Sc2ZnZr [#123], neutral vacant Sc site (Va_Sc), under scandium-rich conditions by ML-r²SCAN -> formation energy E_f 2.02 eV
W7O18(PO4)2 [#150], neutral vacant O site (Va_O), under oxygen-rich conditions by ML-r²SCAN -> formation energy E_f 2.85 eV
FeCo2Pt3 [P4/mmm], neutral Fe vacancy, Fe-rich by ML-r²SCAN -> formation energy E_f 1.54 eV
Zr6TiPd [#139], neutral vacant Ti site (Va_Ti), under titanium-rich conditions by ML-r²SCAN -> formation energy E_f 1.62 eV
Ag2CdSnTe4 [#82], neutral vacant Te site (Va_Te), under tellurium-rich conditions by ML-HSE06+D3 -> formation energy E_f 1.69 eV
Rb4CuAl3O8 [#166], neutral vacant O site (Va_O), under oxygen-rich conditions by ML-r²SCAN -> formation energy E_f 2.30 eV
Na10Ag2As3P [#194], neutral vacant Ag site (Va_Ag), under silver-rich conditions by ML-r²SCAN -> formation energy E_f 1.11 eV
RbK(O2)2 [#12], neutral vacant O site (Va_O), under oxygen-rich conditions by ML-r²SCAN -> formation energy E_f 0.57 eV
Rb3AgRaSb2 [Pc], neutral Ag vacancy, Ag-rich by ML-r²SCAN -> formation energy E_f 0.91 eV
UFe2Ge2 [#2], neutral vacant Fe site (Va_Fe), under iron-rich conditions by ML-r²SCAN -> formation energy E_f 0.55 eV
Ca2Mg7Al3P9 [#173], neutral vacant Ca site (Va_Ca), under calcium-rich conditions by ML-r2SCAN+rVV10 -> formation energy E_f 5.33 eV
Sm2Ni2Hg [#65], neutral vacant Hg site (Va_Hg), under mercury-rich conditions by ML-r²SCAN -> formation energy E_f 1.80 eV